Machine-learning estimates, not calculations

According to estimated HSE06, the nearest-neighbour configuration of the N vacancy and a vacant N site in hexagonal GaN has a binding energy (positive if they attract) (v_N(+1) + v_N(+3) → v_N–v_N(+4)) of -0.88 eV. According to ML-estimated HSE06, a nearest-neighbor pair of Hf at a C site and substitutional B on the C sublattice in 4H-SiC has a binding energy (positive if they attract) (B_C(0) + Hf_C(+2) → B_C–Hf_C(+2)) of 1.32 eV. At the ML-estimated HSE06 level, the N-on-Al substitution with the Fe_i defect as its nearest neighbour in wurtzite AlN (space group P63mc) shows a pair binding energy for a Fermi level at the valence band's top of -1.11 eV. At the ML-predicted HSE06 level, the nearest-neighbour pair of Hf substituting for Al and Li substituting for Al in α-Al2O3 (space group R-3c) (remark: shallow levels aren't counted) shows a 0/-1 level relative to the VBM of 1.08 eV. At the ML-HSE06 level, the +3 state of diffusing B interstitials in rutile GeO2 shows an energy barrier for diffusion (excluding formation) of 0.91 eV. According to ML-r2SCAN, Co_i carrying total charge +1 in HfO2 (space group P21/c) (monoclinic) has a migration enthalpy of 3.01 eV. According to ML-HSE06, selenium at a silicon site beside silver in place of one silicon atom in silicon (remark: shallow levels aren't counted) has a ε(+1/0) measured down from the conduction band edge of 0.72 eV. According to ML-estimated HSE06, a complex of an aluminum atom occupying a zirconium site and a Na_i interstitial in monoclinic ZrO2 (space group P21/c) (remark: shallow levels aren't counted) has a +1/0 level relative to the VBM of 0.7 eV. According to ML-predicted r2SCAN, Mo(i) carrying total charge +1 in Ga2O3 (space group C2/m) (β-phase) has a migration barrier of 0.56 eV. According to estimated HSE06, the Ga_Mg-In_Mg pair in MgO (space group Fm-3m) has a binding energy (positive if they attract) (between neutral defects) of 1.2 eV. According to ML-estimated HSE06, Fe on B's site next to Ge on B's site in h-BN (space group P63/mmc) (remark: shallow levels aren't counted) has a E(-1/-2) − E_VBM of 4.27 eV. At the ML-predicted HSE06 level, nitrogen substituting for oxygen paired with rhenium on the silicon site in α-quartz SiO2 shows a pair binding energy (N_O(-1) + Re_Si(0) → N_O–Re_Si(-1)) of 0.62 eV.